formula & space group & case & theory & remark & result \\
\hline
Al3 Fe5 Hf1 & P6$_3$/mcm & - & ML-r²SCAN & - & predicted band gap 0.0 eV \\
Ba1 Be1 Si1 V1 & P2$_1$/m & - & ML-r²SCAN & - & bulk modulus 46 GPa \\
melt-quenched amorphous Ta$_2$O$_5$-TeO$_2$-B$_2$O$_3$ (molar ratio 47.4:49.6:3) & - & - & ML-r²SCAN+rVV10 & a learned potential made the glass & density 6.7 g/cm³ \\
melt-quenched amorphous Si$_{0.52}$Mg$_{0.48}$O$_{0.82}$N$_{0.46}$ & - & - & ML-HSE & a learned potential made the glass & predicted gap with tail states 4.1 eV \\
Ca2 O5 Rh1 Sr1 & Immm & - & ML-r²SCAN & - & energy of formation -2.4 eV/atom \\
Ni1 Sb1 Sr1 & P2$_1$3 & - & ML-r²SCAN & - & plasma frequency 2.1 eV \\
melt-quenched amorphous Sn$_{52}$S$_{48}$ & - & - & ML-r²SCAN & a learned potential made the glass & static dielectric constant 27 \\
melt-quenched amorphous Hf$_{0.62}$La$_{0.22}$Si$_{0.16}$O$_{1.35}$N$_{0.36}$ & - & - & ML-r²SCAN & a learned potential made the glass & static dielectric constant 20 \\
Al2 Mn2 Pt1 Rh1 & P6$_3$/mmc & (0001)-oriented surface & an ML model of the study of adsorption in HSE06+D4 (starting from r²SCAN+rVV10's structures) & - & adsorption energy of O by HSE06+D4 -0.6 eV \\
GaAs$_{1-x}$Sb$_x$ (x = 0.5)/GaSb interface, pseudomorphic on AlAs$_{0.375}$P$_{0.625}$(001) & - & - & ML-HSE06 + spin-orbit coupling & this method failed a lab check & hole barrier from the first layer into the second -0.5 eV \\
Ir1 Mg1 Pd1 Zn1 & Pmmm & - & ML-r²SCAN & - & predicted band gap 0.0 eV \\
Ca2AlIn3Sb2Se11 & Cmc21 & - & ML-r²SCAN+rVV10 & without LO-TO splitting & top optical phonon 368 cm-1 \\